ordered ZnSe0.25S0.75 (space group R3m, No. 160), S self-interstitial, at the defect's most favorable μ limit
functional: ML-r2SCAN+rVV10 with HSE06 band edges
remark: further charges may be stable
E_f(q = 0, EF = E_VBM): 2.5 eV

Ag2In2Se3S (space group C2, No. 5), Ru incorporated on the In sublattice, at the defect's most favorable μ limit
functional: ML-r2SCAN+rVV10 with HSE06 band edges
remark: further charges may be stable
E_f(q = 0, EF = E_VBM): 1.9 eV

BaZn(GaO3)F (space group P-6, No. 174), Cl incorporated on the F sublattice, at the defect's most favorable μ limit
functional: ML-r2SCAN with HSE06 band edges
remark: further charges may be stable
E_f(q = 0, EF = E_VBM): 0.9 eV

CdS (space group Fm-3m, No. 225), H in an interstitial position, at the defect's most favorable μ limit
functional: ML-r2SCAN with HSE06 band edges
remark: further charges may be stable
E_f(q = 0, EF = E_VBM): 1.6 eV

CdSnP2 (space group I-42d, No. 122), P self-interstitial, at the defect's most favorable μ limit
functional: ML-r2SCAN with HSE06 band edges
remark: further charges may be stable
E_f(q = 0, EF = E_VBM): 2.6 eV

Y3Al5O12 (space group Ia-3d, No. 230), Si incorporated on the Al sublattice, at the defect's most favorable μ limit
functional: ML-r2SCAN with HSE06 band edges
remark: further charges may be stable
E_f(q = 0, EF = E_VBM): 1.5 eV

YCuS2 (space group Pnma, No. 62), Ca in an interstitial position, at the defect's most favorable μ limit
functional: ML-r2SCAN with HSE06 band edges
remark: further charges may be stable
E_f(q = 0, EF = E_VBM): 4.8 eV

CaScSiAgSe5 (space group Cmm2, No. 35), Cl incorporated on the Se sublattice, at the defect's most favorable μ limit
functional: ML-r2SCAN+rVV10 with HSE06 band edges
remark: further charges may be stable
E_f(q = 0, EF = E_VBM): 1.7 eV

ordered In0.5Al0.5Sb (space group R3m, No. 160), Se incorporated on the Sb sublattice, at the defect's most favorable μ limit
functional: ML-r2SCAN+rVV10 with HSE06 band edges
remark: further charges may be stable
E_f(q = 0, EF = E_VBM): 1.4 eV

Ag2SnTe2Se (space group Cmc21), V on Sn's site, in the growth that favours it most
functional: ML-r2SCAN+rVV10 with HSE06 band edges
remark: further charges may be stable
E_f(q = 0, EF = E_VBM): 0.9 eV

Ag2BeSnTe2Se2 (space group C2, No. 5), Te monovacancy, at the defect's most favorable μ limit
functional: ML-r2SCAN+rVV10 with HSE06 band edges
remark: further charges may be stable
E_f(q = 0, EF = E_VBM): 1.2 eV

Cu3In2GaSe6 (space group C2, No. 5), Ni incorporated on the Cu sublattice, at the defect's most favorable μ limit
functional: ML-r2SCAN with HSE06 band edges
remark: further charges may be stable
E_f(q = 0, EF = E_VBM): 0.5 eV